Compound  Symmetry  Case  Method  Result
Cs4CdP2  R-3m, No. 166  at 300 K  ML-r2SCAN+rVV10  isotopically pure lattice thermal conductivity 0.69 W/(m K)
Cs3Ac3P22  Cm, No. 8  at 300 K  ML-DFT-r2SCAN  isotopically pure lattice thermal conductivity 0.68 W/(m K)
Sr7Y6SF30  R-3, No. 148  at 300 K  ML-DFT-r2SCAN  isotopically pure lattice thermal conductivity 1.73 W/(m K)
Ag2MgSiTe4  I-4, No. 82  -  ML-r2SCAN+rVV10  mean lattice thermal conductivity with one isotope of each element at 300 K by the Boltzmann equation in r2SCAN 0.84 W/(m K)
Ba2NbN3  C2/c  at 300 K  ML-DFT-r2SCAN  isotopically pure lattice thermal conductivity 1.84 W/(m K)
Zn16Si7CO32  Cm, No. 8  at 300 K  ML-DFT-r2SCAN  isotopically pure lattice thermal conductivity 4.3 W/(m K)
LaNiBi  F-43m  temperature: 300  ML-DFT-r2SCAN  mean lattice thermal conductivity with one isotope of each element at 300 K by the Boltzmann equation in r2SCAN 3.04 W/(m K)
NpTaO6  C2/m, No. 12  at 300 K  ML-r2SCAN+U  isotopically pure lattice thermal conductivity 6.8 W/(m K)
Ca2(SeO3)F2  Pnma  at 300 K  ML-r2SCAN+U  isotopically pure lattice thermal conductivity 2.65 W/(m K)
Fe9O14  P2_1/c, No. 14  at 300 K  ML-r2SCAN+U  isotopically pure lattice thermal conductivity 4.6 W/(m K)
Y3FeCo4B10O26  Fdd2  at 300 K  ML-r2SCAN+U  isotopically pure lattice thermal conductivity 5.8 W/(m K)
AgZn2ScO4  P-1  -  ML-DFT-r2SCAN  mean lattice thermal conductivity with one isotope of each element at 300 K by the Boltzmann equation in r2SCAN 9.7 W/(m K)
Al4Tl2BiB2As7  P2_1, No. 4  temperature: 300  ML-r2SCAN+rVV10  mean lattice thermal conductivity with one isotope of each element at 300 K by the Boltzmann equation in r2SCAN 2.21 W/(m K)
Ho7In7Te21S  R3m  at 300 K  ML-r2SCAN+rVV10  isotopically pure lattice thermal conductivity 0.76 W/(m K)
AuScHfO5  P21  at 300 K  ML-DFT-r2SCAN  isotopically pure lattice thermal conductivity 7.3 W/(m K)
CdOsO3  R-3, No. 148  at 300 K  ML-DFT-r2SCAN  isotopically pure lattice thermal conductivity 6.2 W/(m K)
Ba2Li2AlGaP4  C2/m, No. 12  -  ML-DFT-r2SCAN  mean lattice thermal conductivity with one isotope of each element at 300 K by the Boltzmann equation in r2SCAN 2.56 W/(m K)
GdSc3N4  P2/c, No. 13  at 300 K  ML-DFT-r2SCAN  isotopically pure lattice thermal conductivity 9.5 W/(m K)
Mo3O5  P2_1/c, No. 14  at 300 K  ML-r2SCAN+U  isotopically pure lattice thermal conductivity 15.6 W/(m K)
Sr2ZnAu4F18  R-3m  at 300 K  ML-DFT-r2SCAN  isotopically pure lattice thermal conductivity 1.01 W/(m K)
BaGaO2  C2/m, No. 12  -  ML-DFT-r2SCAN  mean lattice thermal conductivity with one isotope of each element at 300 K by the Boltzmann equation in r2SCAN 2.90 W/(m K)
SrZrSi2O7  Cmcm, No. 63  at 300 K  ML-DFT-r2SCAN  isotopically pure lattice thermal conductivity 3.6 W/(m K)
SrAl2Zn2Se6  C2  -  ML-r2SCAN+D4  mean lattice thermal conductivity with one isotope of each element at 300 K by the Boltzmann equation in r2SCAN 1.44 W/(m K)
NiAsO3  P2_1/c, No. 14  at 300 K  ML-r2SCAN+U  isotopically pure lattice thermal conductivity 6.2 W/(m K)